Machine-learning estimates, not calculations

Calculations on an orthorhombic Pt2Ge3(100)/trigonal Pd3P2S8(0001) stack with estimated r2SCAN+rVV10 (remark: this method failed a lab check: work of separation) yield a work of separation of 0.73 J/m².
With estimated r2SCAN+rVV10, we obtain for a trigonal Sb2Te(0001)/hexagonal CaAgAs(0001) stack (remark: this method failed a lab check: work of separation) a work of separation of 0.57 J/m².